These calculated values have been blurred a little, so none is exact.

The impurity segregation energy (interface minus bulk Si0.75Ge0.25) obtained with approximate r2SCAN meta-GGA for Se in place of Ge or Si at the interface of Si0.75Ge0.25 on Si(001) (0.84×10¹⁴ per cm²) (remark: the alloy is an ordered stand-in) is 0.0 eV.
Question: For a substitutional Ga dopant on the Si site with 6 Ti and 2 Si neighbours (site 8) in an amorphous Ti0.50(Si,Ge)0.50 contact layer on Si0.5Ge0.5 (sample 4), what is the electron Schottky barrier shift ΔφBn in approximate r²SCAN (VASP, relaxed)? Answer: -0.10 eV.
Approximate r²SCAN (Ansatz, relaxing) puts the E_seg per defect for the Ir Σ3(111) GB with interstitial H (site 1) and substitutional C (small-volume site) at -0.5 eV.
The valence band offset of GeSe with respect to Si3Ge that approximate r²SCAN+rVV10 with HSE06 band edges assigns to Pnma GeSe(001)/P-4m2 Si3Ge(112) [diamond structure (110)] is -0.32 eV.
Using approximate r2SCAN meta-GGA, we find that the three-dimensional migration energy for migration of the Ca interstitial in rhombohedral yttrium oxide fluoride (+2 charge state) (remark: In r2SCAN the search met a form with two or more host atoms on other elements' sites, 2.2 eV under the path's top) is 3.82 eV.
Approximate r2SCAN meta-GGA vacancy formation energy E_f for the Zr–vacancy pair moving on the Al sublattice in fcc aluminium: 0.46 eV.
The predicted transition level ε(+1/0) measured from the VBM for interstitial Cl in diamond cubic Si (Fd-3m), using approximate HSE06 hybrid DFT, is about 1.0 eV.
